{"formula": "Au(001)/MoN(101̄0) (δ-MoN structure) interface", "xc": "ML-r2SCAN+rVV10", "remark": "this method failed a lab check", "reversible work per unit area to separate the interface into two free surfaces [J m⁻²]": 1.83}